Surrogate-model predictions

- cubic V3Sb(110) on tetragonal AlInAs2(112) [zincblende (110)]: ML-estimated r²SCAN+rVV10 (remark: this method failed a lab check: work of separation) work of interfacial separation 3.4 J m-2
- half-Heusler LiAlSi(110) on chalcopyrite MgGeP2(001): ML-estimated r²SCAN+rVV10 work of interfacial separation 1.4 J m-2
- rhombohedral Y2C(0001) on tetragonal NbTe4(100): ML-estimated r²SCAN+rVV10 work of interfacial separation 2.2 J m-2
- CsCl-type TbZn(111) on orthorhombic Cu2SnTe3(010): ML-estimated r²SCAN+rVV10 work of interfacial separation 2.5 J m-2
- tetragonal Ta2Se(001) on wurtz-stannite AgCd2GaS4(100): ML-estimated r²SCAN+rVV10 (remark: this method failed a lab check: work of separation) work of interfacial separation 0.4 J m-2
- fluorite-type PtIn2(110) on orthorhombic ThSe2(100): ML-estimated r²SCAN+rVV10 (remark: this method failed a lab check: work of separation) work of interfacial separation 0.7 J m-2
- MAX-phase Ti2GaN(10-11) on fcc Al(100): ML-estimated r²SCAN+rVV10 work of interfacial separation 2.5 J m-2
- trigonal GaPO4(0001) on orthorhombic RuGa2(010): ML-estimated r²SCAN+rVV10 work of interfacial separation 2.3 J m-2
- film of Cd(0001) on SrO(110) (rock salt type): ML-estimated r²SCAN+rVV10 (remark: this method failed a lab check: a work of adhesion's change between two substrates) work of separation (WoS) 1.1 J m-2
- P-6m2 NbN(10-10) on R-3m Bi3Se4(0001): ML-estimated r²SCAN+rVV10 work of interfacial separation 0.3 J m-2
- cubic NiAl(111) on orthorhombic Fe3Al2Si4(010): ML-estimated r²SCAN+rVV10 work of interfacial separation 3.6 J m-2
- Pnma GdScO3(110) on Cmc21 Ca3Ti2O7(110): ML-estimated r²SCAN+rVV10 work of interfacial separation 2.4 J m-2
- orthorhombic Ru4Si3(010) on hexagonal WC(11-20): ML-estimated r²SCAN+rVV10 work of interfacial separation 4 J m-2
- chalcopyrite CaGeN2(001) on cubic C(100): ML-estimated r²SCAN+rVV10 work of interfacial separation 4.3 J m-2
- Zr(0001) on La2SiO5(100) (X1 oxyorthosilicate structure): ML-estimated r²SCAN+rVV10 (remark: this method failed a lab check: a work of adhesion's change between two substrates) work of separation (WoS) 1.6 J m-2
- cubic Cu3Au(111) on trigonal MgBe2N2(0001): ML-estimated r²SCAN+rVV10 (remark: this method failed a lab check: work of separation) work of interfacial separation 1 J m-2
- hexagonal Ti2InN(0001) on ilmenite-type CaSnO3(10-14): ML-estimated r²SCAN+rVV10 (remark: this method failed a lab check: work of separation) work of interfacial separation 3.9 J m-2
- film of Pb(001) on HfC(110) (rock salt type): ML-estimated r²SCAN+rVV10 (remark: this method has passed no lab check, and failed one on pairs that react) work of separation (WoS) 2.2 J m-2
- β-W(100) on rhombohedral PdCoO2(01-15): ML-estimated r²SCAN+rVV10 work of interfacial separation 4.5 J m-2
- antifluorite K2Te(111) on tetragonal Ba3SiO5(110): ML-estimated r²SCAN+rVV10 work of interfacial separation 0.7 J m-2
- tetragonal Ba2Nb5O9(001) on tetragonal YPO4(110): ML-estimated r²SCAN+rVV10 (remark: this method failed a lab check: work of separation) work of interfacial separation 0.9 J m-2
- film of CuZn(110) on V2C(110) (ζ-Fe2N type): ML-estimated r²SCAN+rVV10 (remark: this method has passed no lab check, and failed one on pairs that react) work of separation (WoS) 3.3 J m-2
- Pm-3m Cu3Au(110) on P63/mmc Ti3AlC2(0001): ML-estimated r²SCAN+rVV10 work of interfacial separation 3.9 J m-2
- Td-WTe2(001) on hexagonal PtSb(10-11): ML-estimated r²SCAN+rVV10 work of interfacial separation 0.8 J m-2
- Pm-3m TmTl(111) on Cmcm TlI(010): ML-estimated r²SCAN+rVV10 (remark: this method failed a lab check: work of separation) work of interfacial separation 1.1 J m-2
- cubic PdCu3(100) on zinc-blende AlSb(110): ML-estimated r²SCAN+rVV10 (remark: this method failed a lab check: work of separation) work of interfacial separation 2.1 J m-2
- P21/c Pd7Se2(001) on P6/mmm YCu5(10-10): ML-estimated r²SCAN+rVV10 work of interfacial separation 3.3 J m-2
- rhombohedral Bi4Se3(0001) on rhombohedral PdCoO2(01-15): ML-estimated r²SCAN+rVV10 work of interfacial separation 1.4 J m-2
- film of Ni(001) on Y2Si2O7(111) (thortveitite type): ML-estimated r²SCAN+rVV10 (remark: this method failed a lab check: a work of adhesion's change between two substrates) work of separation (WoS) 1.2 J m-2
- rhombohedral Al2O3(0001) on cubic CsPbCl3(100): ML-estimated r²SCAN+rVV10 work of interfacial separation 1.1 J m-2
- cubic SrPd2(111) on hexagonal ZnO(0001)A: ML-estimated r²SCAN+rVV10 (remark: this method failed a lab check: work of separation) work of interfacial separation 2.4 J m-2
- R-3m LiPb(11-20) on F-43m AlAs(110): ML-estimated r²SCAN+rVV10 (remark: this method failed a lab check: work of separation) work of interfacial separation 0.7 J m-2